Estimates, from a fitted model

# ML-estimated band gap [eV]; ML-estimated characteristic Debye temperature [kelvin]; ML-estimated volume per atom [Å³]; ML-estimated melting temperature T_m [K]; ML-estimated thermal conductivity k [W m⁻¹ K⁻¹]
TlSc0.1Sb0.9S2 | 1.65 156 27 791 0.66
Sr0.08Ba1.92Sb7HO14 | 2.78 232 17.2 1073 1.16
Rb2Hg0.9Cd0.1F4 (I4/mmm) | 4.48 185 20 869 1.09
In0.09Ga1.91HgSe4 (I-4) | 1.92 204 25 1158 1.18
Pb0.7Ca0.3S | 1.54 226 25 1394 1.05
Ge0.92Ti0.08O2 | 4.36 505 12.0 1341 8.7
Ba2V4(SeO6)3 | 2.42 317 14.4 1058 1.49
Cs4Be3O5 (No. 15) | 4.41 223 19.5 1211 1.46
KRb2Rh0.95Mn0.05F6 | 3.25 271 17.4 1101 1.07
In1.94Lu0.06H6Sr5O11 | 4.34 362 12.3 1331 2.10
LiCeSe3 | 1.38 220 24 1218 1.32
NaYb(PTe3)2 | 0.65 144 31 926 0.84
Cu6Ge6Se24H12 | 1.55 228 20 682 1.94
Mg5Bi3PO12 | 3.58 387 12.9 1405 2.00
CsMg0.05W1.95O6 | 2.88 300 15.5 1432 2.07
Na2In7AgGeSe14 | 1.68 178 27 1042 0.76
CsGa0.97Al0.03Te2 | 1.79 122 40 986 0.84
Ba3Se3ClO8 | 4.49 255 18.4 1236 1.45
CsBr2.05PbCl0.95 | 2.47 128 38 791 0.317
Ta0.06CuBi2Mo0.94O7 | 2.11 274 14.3 1229 1.43
Bi2WI2O11 | 3.14 237 14.7 983 0.92
Tl2SiS3 | 2.38 149 26 814 0.57
GaCu0.85Cs0.15Cl4 | 3.83 173 26 504 0.72
FeBi3O6 | 2.21 260 15.1 1210 1.64